A fitted model's guesses (not calculations)

Ir₂MnAl (P4/mmm) / ML-r²SCAN / plasma frequency ωp 3.9 eV
Mn5ZnPd3 (P63/mcm) / ML-r²SCAN / plasma frequency ωp 2.9 eV